According to ML-r²SCAN and r²SCAN+rVV10, Sr(H2CrO2)2 (space group C2/c, No. 15) has a static dielectric constant of 9.0.
According to ML-r²SCAN and r²SCAN+rVV10, KScGeS4 (space group P21) has a static dielectric constant of 10.0.
According to ML-r²SCANh, Zr6Ga2Ge5O24 (space group P-1, No. 2) has a static dielectric constant of 18.6.
At the ML-DFT-r2SCAN level, Al4CdO9 (space group P2/c) shows a static dielectric constant of 8.8.
According to ML-DFT-r2SCAN, SrMo2O5(SeO3)2 (space group Cmc2_1, No. 36) has a static dielectric constant of 13.0.
At the ML-DFT-r2SCAN level, CaAl2S4 (calcium aluminum sulfide) (space group I-4m2, No. 119) shows a static dielectric constant of 9.3.
At the ML-r²SCAN and r²SCAN+rVV10 level, Ag2ZnBr4 (silver zinc bromide) (space group P2_1, No. 4) shows a static dielectric constant of 6.45.
At the ML-DFT-r2SCAN level, AlCd2GaAg2S6 (space group P1, No. 1) shows a static dielectric constant of 8.7.
At the ML-DFT-r2SCAN level, VZn2CrFe2N6 (space group Cmc2_1, No. 36) shows a static dielectric constant of 20.0.
At the ML-r²SCANh level, Si7NiAs10 (space group Pmmn, No. 59) shows a static dielectric constant of 10.9.
According to ML-r²SCAN and r²SCAN+rVV10, Y2GeTe4 (space group C2/m) has a static dielectric constant of 46.5.
According to ML-DFT-r2SCAN, SrLa4Bi4TiS15 (space group Cmmm) has a static dielectric constant of 60.9.